Q: What does ML-DD-RSH-CAM give for Li on the Ca site (LiCa) in Ca3AlN3 (P2_1/c) (remark: further charges may be stable)?
A: The transition level above valence band (+1/0) is 0.44 eV.

Task: estimate the ML-HSE06 result for P on the Ge site (PGe) in Ge3N4 (P6_3/m) (remark: further charges may be stable).
Answer: transition level above valence band (+1/0) 3.58 eV

Q: What does ML-r²SCAN with HSE06 band edges give for Zr on Sc's site in ScAlN2 (Pmc21) (remark: further charges may be stable)?
A: The transition level above valence band (+1/0) is 3.67 eV.

Task: estimate the ML-DD-RSH-CAM result for an I-site vacancy (VI) in NaH2SI (Pmma) (remark: further charges may be stable).
Answer: transition level above valence band (+1/0) 4.46 eV

Q: What does ML-r²SCAN+rVV10 with HSE06 band edges give for Fe on Sr's site in Ba3Sr3Sb2N2 (P63/mmc) (remark: further charges may be stable)?
A: The transition level above valence band (+1/0) is 0.47 eV.

Q: What does ML-DD-RSH-CAM give for N on the O site (NO) in K4P2O7 (P6_3/mmc) (remark: further charges may be stable)?
A: The transition level above valence band (+1/0) is 2.26 eV.

Q: What does ML-HSE06 give for Sn on Be's site in BeCd4Te5 (I-4m2) (remark: further charges may be stable)?
A: The transition level above valence band (+1/0) is 0.77 eV.

Q: What does ML-DD-RSH-CAM give for S vacancy in Ga2S3 (I-42d) (remark: further charges may be stable)?
A: The transition level above valence band (+1/0) is 1.36 eV.

Task: estimate the ML-HSE06 result for Si on the Ga site (SiGa) in ordered GaSb0.75As0.25 (P-43m) (remark: further charges may be stable).
Answer: transition level above valence band (+1/0) 0.51 eV

Q: What does ML-HSE06 give for O on P's site in Au3Ge2Si3P6 (I-43m) (remark: further charges may be stable)?
A: The transition level above valence band (+1/0) is 0.33 eV.

Q: What does ML-HSE06 give for Sb on the Ge site (SbGe) in Hg2GeO4 (Fddd) (remark: further charges may be stable)?
A: The transition level above valence band (+1/0) is 2.29 eV.

Q: What does ML-r²SCAN with HSE06 band edges give for Ho on the Sr site (HoSr) in SrWO4 (P4/nbm) (remark: further charges may be stable; 4f levels left out)?
A: The transition level above valence band (+1/0) is 4.38 eV.

Task: estimate the ML-r²SCAN with HSE06 band edges result for Al on the Zn site (AlZn) in ordered Mg0.75Zn0.25O (P4/mmm) (remark: further charges may be stable).
Answer: transition level above valence band (+1/0) 4.52 eV

Task: estimate the ML-r²SCAN with HSE06 band edges result for a Ge-site vacancy (VGe) in Hf3GeO8 (P1) (remark: further charges may be stable).
Answer: transition level above valence band (+1/0) 1.46 eV

Q: What does ML-HSE06 give for Pr on Pb's site in PbGa3Se2Te2 (P-4m2) (remark: further charges may be stable; 4f levels left out)?
A: The transition level above valence band (+1/0) is 1.04 eV.

Task: estimate the ML-r²SCAN with HSE06 band edges result for interstitial H in PtAs2 (Pa-3) (remark: further charges may be stable).
Answer: transition level above valence band (+1/0) 0.60 eV

Task: estimate the ML-r²SCAN+rVV10 with HSE06 band edges result for Br on S's site in SnS2 (P-3m1) (remark: further charges may be stable).
Answer: transition level above valence band (+1/0) 2.18 eV

Task: estimate the ML-HSE06 result for F on the O site (FO) in Ti2PoO6 (P-1) (remark: further charges may be stable).
Answer: transition level above valence band (+1/0) 3.29 eV

Task: estimate the ML-HSE06 result for N on the O site (NO) in Ga4GeO8 (C2/m) (remark: further charges may be stable).
Answer: transition level above valence band (+1/0) 0.75 eV

Q: What does ML-DD-RSH-CAM give for Eu on Cs's site in CsF3 (R-3m) (remark: further charges may be stable)?
A: The transition level above valence band (+1/0) is 5.69 eV.

Task: estimate the ML-HSE06 result for a H interstitial (H_i) in Mg16ThSi7O32 (P-43m) (remark: further charges may be stable).
Answer: transition level above valence band (+1/0) 4.56 eV

Q: What does ML-DD-RSH-CAM give for I on Se's site in BiIrSe (P213) (remark: further charges may be stable)?
A: The transition level above valence band (+1/0) is 1.09 eV.

Q: What does ML-DD-RSH-CAM give for a H interstitial (H_i) in PdS (P4_2/m) (remark: further charges may be stable)?
A: The transition level above valence band (+1/0) is 0.80 eV.

Q: What does ML-DD-RSH-CAM give for a H interstitial (H_i) in Sr2V2O7 (C2/m) (remark: further charges may be stable)?
A: The transition level above valence band (+1/0) is 3.66 eV.